{"compound": "rhombohedral KN4TiZr2", "space_group": "R-3m, rhombohedral", "method": "ML-DFT (r2SCAN)", "lowest volume plasmon energy Ep [eV]": 1.7}